Surrogate-model predictions for possibly hypothetical materials

Formula & Method & Remark & Electron barrier height [eV] \\
\hline
NiP/SiGe(100) & ML-r2SCAN with HSE06 band edges & this method failed a lab check & 0.7 \\
V5Si3/GaN(000-1) & ML-r2SCAN with HSE06 band edges & this method failed a lab check & 0.6 \\
GdB6/α-Ga2O3(0001) & ML-r2SCAN with HSE06 band edges & this method failed a lab check; 4f levels left out & 0.1 \\
HfGe on InGaAs2(110) & ML-r2SCAN with HSE06 band edges & this method failed a lab check & -0.2 \\
NbB2/diamond(110) & ML-r2SCAN with HSE06 band edges & this method failed a lab check & 4.4 \\
VSb2/α-Ga2O3(0001) & ML-r2SCAN with HSE06 band edges & this method failed a lab check & 1.5 \\
Ni5Ga3 on Ge(111) & ML-r2SCAN with HSE06 band edges & this method failed a lab check & 0.6 \\
Hf2Ga3/Si(100), with segregated Y & ML-r2SCAN with HSE06 band edges & this method failed a lab check & 0.3 \\
Er/ZnO(000-1) & ML-r2SCAN with HSE06 band edges & this method failed a lab check; 4f levels left out & -0.1 \\
AuCu on AlN(000-1) & ML-r2SCAN with HSE06 band edges & this method failed a lab check & 4.0 \\
Ti5Sn3/GaAs(110) & ML-r2SCAN with HSE06 band edges & this method failed a lab check & 0.5 \\
TaPt3 on Si(001) & ML-r2SCAN with HSE06 band edges & this method failed a lab check & 0.6 \\